# ML estimates (not simulated directly)

NdMgTe<sub>4</sub>In<sub>2</sub> [R-3m] | ML-DFT-r2SCAN | formation energy per atom: -0.88 eV atom⁻¹